Estimates for ideal, clean interfaces

Calculations on the copper dialuminide (110) (I4/mcm)/lead sulfide (111) (Fm-3m) interface with ML-estimated r²SCAN+rVV10 (remark: this method failed a lab check: work of separation) yield a work of separation of 0.9 J m-2.
Calculations on Au(001) on YSi(010) (CrB structure) with ML-estimated r²SCAN+rVV10 (remark: this method has passed no lab check, and failed one on pairs that react) yield a work of separation of 2.6 J m-2.